Values estimated by a neural network for possibly hypothetical materials

- ZnCaB₂O₅ (C2, monoclinic), 300 K: ML-r²SCAN lattice thermal conductivity κL 3.31 W/mK
- Ca3Mo2O9 (P-1), at 300 K: ML-r²SCAN lattice thermal conductivity κL 1.50 W/mK